Note: every value here is a machine-learned estimate of the named method's result; none was calculated or measured. Some random noise has been added.

ML-estimated r2SCAN+rVV10 puts the relaxed separation work for the interface between In(101) and ZrO2(001) (baddeleyite structure) containing B at a coverage of 0.40 ML (remark: this method failed a lab check: a work of adhesion's change between two substrates) at 0.4 J/m2.
The ML-estimated r2SCAN+rVV10 result for the relaxed separation work (lower of the values for leaving the impurity on the film or on the substrate) of a film of Cu(001) on V2O5(001) (shcherbinaite structure) with Mn at a coverage of 0.25 ML at the interface (remark: this method failed a lab check: a work of adhesion's change between two substrates) is 1.41 J/m2.
Property: neutral binding energy (referenced to the two isolated neutral defects, positive if pairing is favoured); system: the 1NN complex of N at a site normally held by O with the C_Ga substitutional defect in Ga2O3 (C2/m); ML-estimated HSE06 value: about 3.0 eV.
The value we adopt for the ML-estimated r2SCAN minimum segregation energy (interface minus semiconductor interior, at the most favourable site) of C on the Si sublattice at the buried interface of Na (bcc)-covered Si(001) (remark: an idealized interface) is about 0.1 eV.
Turning to the Sb2Mg2V cluster in germanium, the ML-estimated HSE06 total complex binding energy (summed formation energies of the neutral constituents minus that of the neutral cluster) amounts to about 5.6 eV.
For reference, the ML-estimated HSE06 defect-pair binding energy (all species neutral, positive for attraction) for SiGe, ordered as zinc blende (the real alloy is random) containing one Sc atom in place of a host Ge atom and Nb on the Si sublattice as nearest neighbours is 3.3 eV.
Within ML-estimated r2SCAN, the work of adhesion (energy per area to part the interface into relaxed surfaces, leaving the impurity where the energy is lower) for a layer of In(101) on a substrate of sinoite-type Si2N2O(010) with B at 10.5 atoms per nm² sandwiched between them (remark: not checked against measurements) comes to 0.8 J/m2.
For the segregation energy per dopant atom for an interface between PdGa and Si(001) containing a single Ti interstitial (remark: an idealized interface), the ML-estimated r2SCAN value is -1.4 eV.
For Au on the Al sublattice immediately neighbouring Cl occupying one O site in LaAlO3 (R-3c) (remark: all defects neutral), ML-estimated HSE06 gives the binding energy as 5.1 eV.
According to ML-estimated r2SCAN, the segregation energy (energy change on moving the dopant from inside the semiconductor to its most stable interface site) for substitutional Sn on the Si site at the interface of Si(001) with an overlayer of Mo (remark: an idealized interface) equals -0.2 eV.
For a film of Sr(111) on W-ended WC(0001) (tungsten carbide structure) with an amount of S equivalent to 1.29 ML at the interface (remark: not checked against measurements), ML-estimated r2SCAN gives the relaxed interfacial work of separation as 0.8 J/m2.
Q: What is the ML-estimated HSE06 complex binding energy (sum of the two neutral formation energies minus that of the neutral pair) for the Cu_Si substitutional defect paired with Nb on the Ge sublattice at nearest-neighbour distance in SiGe, ordered as zinc blende (the real alloy is random)? A: 2.3 eV.
